| Formula | Symmetry | Case | Functional | Result |
|---|---|---|---|---|
| BaAg2SiSe2S2 | C2 | (10-1) surface, from the bulk band edges | ML-r²SCAN | ionization energy 4.56 eV |
| Pb3(BO3)2 | Pa-3 | - | ML-r²SCAN | hole mass 3.4 m_e |